AuZn (110) (Pm3̄m) on titanium dioxide (110) (P4₂/mnm), coincidence cell 2 by ML-r²SCAN+rVV10 (remark: this method failed a lab check) -> work of separation 0.81 J/m²
ruthenium (101̄1) (P6₃/mmc) on magnesium oxide (100) (Fm3̄m) by ML-r²SCAN+rVV10 (remark: this method failed a lab check) -> work of separation 1.06 J/m²
P63/mcm Sc5Ge3(0001) on P42/n Nb3Si(100), fit 3 by ML-r²SCAN+rVV10 (remark: this method failed a lab check) -> work of separation 3.50 J/m²
KNdS₂ (0001) (R3̄m) on yttrium niobate (221̄) (C2/c) by ML-r²SCAN+rVV10 (remark: this method failed a lab check) -> work of separation 0.26 J/m²
lutetium orthovanadate (100) (I4₁/amd) on niobium carbide (100) (Fm3̄m) by ML-r²SCAN+rVV10 (remark: this method failed a lab check) -> work of separation 1.14 J/m²
magnesium bromide (0001) (P3̄m1) on zinc oxide (112̄0) (P6₃mc) by ML-r²SCAN+rVV10 (remark: this method failed a lab check) -> work of separation 0.31 J/m²
Fm-3m Pd(111) on P63/mmc Nb2AlC(0001) by ML-r²SCAN+rVV10 (remark: this method failed a lab check) -> work of separation 5.55 J/m²
ScAlN₂ (110) (Pmc2₁) [wurtzite (10-10)] on TaVO₅ (100) (Pnma) by ML-r²SCAN+rVV10 (remark: this method failed a lab check) -> work of separation 1.14 J/m²
SrMg (100) (Pm3̄m) on Ca₂Ga₂O₅ (010) (Ima2) by ML-r²SCAN+rVV10 (remark: this method failed a lab check) -> work of separation 2.10 J/m²
CaO₂H₂ (0001) (P3̄m1) on germanium monosulfide (100) (Pnma) by ML-r²SCAN+rVV10 (remark: this method failed a lab check) -> work of separation 0.30 J/m²
dinickel silicide (101) (Pnma) on rubidium germanium iodide (110) (Pm3̄m) by ML-r²SCAN+rVV10 (remark: this method failed a lab check) -> work of separation 0.89 J/m²
ErMg (110) (Pm3̄m) on tin tungstate (010) (Pnna) by ML-r²SCAN+rVV10 (remark: this method failed a lab check) -> work of separation 2.02 J/m²
SrGd₂O₄ (100) (Pnma) on CaGeN₂ (110) (I4̄2d), coincidence cell 2 by ML-r²SCAN+rVV10 (remark: this method failed a lab check) -> work of separation 1.34 J/m²
lanthanum dihydride (111) (Fm3̄m) on aluminum arsenide (110) (F4̄3m) by ML-r²SCAN+rVV10 (remark: this method failed a lab check) -> work of separation 1.41 J/m²
yttrium disilicide (101̄0) (P6/mmm) on platinum silicide (100) (Pnma), coincidence cell 3 by ML-r²SCAN+rVV10 (remark: this method failed a lab check) -> work of separation 2.50 J/m²
tungsten carbide (112̄0) (P6̄m2) on SrZnF₄ (001) (I4₁/a) by ML-r²SCAN+rVV10 (remark: this method failed a lab check) -> work of separation 1.52 J/m²